# Learned estimates of DFT results for possibly hypothetical materials

According to ML-r²SCAN+rVV10, the Pb(111)/single-layer InSe contact has an unrelaxed work of adhesion of 0.35 J m-2.
According to ML-r²SCAN+U, a neutral O vacancy in LiNaMnSb2O6 (space group P21/c) (O-rich) has a defect formation energy of 3.19 eV.